Machine-learning estimates, not calculations

formula	method	remark	result
Y(0001)–anti-CdI2-type Nb2C(01−11) interface	estimated r²SCAN+rVV10	this method has passed no lab check, and failed one on pairs that react	separation work 2.97 J/m^2
YMg(110) deposited on Y2MoO6(110)	estimated r²SCAN+rVV10	this method failed a lab check: work of separation	ideal work of separation (W_sep) 2.58 J/m^2
hexagonal C(0001) deposited on TiH2(101)	estimated r²SCAN+rVV10	-	ideal work of separation (W_sep) 0.54 J/m^2
ThNi2(10-10) deposited on VNi3(101)	estimated r²SCAN+rVV10	-	ideal work of separation (W_sep) 5.2 J/m^2
Mn2Au(110) deposited on hexagonal NbN(10-11)	estimated r²SCAN+rVV10	-	ideal work of separation (W_sep) 3.03 J/m^2
Pt(111) deposited on TaGe2(10-11)	estimated r²SCAN+rVV10	-	ideal work of separation (W_sep) 3.9 J/m^2
F-43m InSb(110) on P3121 BiPO4(10-10)	estimated r²SCAN+rVV10	-	ideal work of separation (W_sep) 0.41 J/m^2
Pm-3m VRh3(111) on Fd-3m LaPt2(111)	estimated r²SCAN+rVV10	-	ideal work of separation (W_sep) 3.72 J/m^2
I41/amd MoB(001) on Pnma YF3(010)	estimated r²SCAN+rVV10	this method failed a lab check: work of separation	ideal work of separation (W_sep) 0.41 J/m^2
Sb2Te3(0001) deposited on CaZnF4(001)	estimated r²SCAN+rVV10	-	ideal work of separation (W_sep) 0.27 J/m^2
Zn2SnO4(010) [spinel (110)] deposited on AlSb(110)	estimated r²SCAN+rVV10	-	ideal work of separation (W_sep) 2.22 J/m^2
Cmc21 MoP2(010) on Fm-3m Pb(100)	estimated r²SCAN+rVV10	-	ideal work of separation (W_sep) 0.99 J/m^2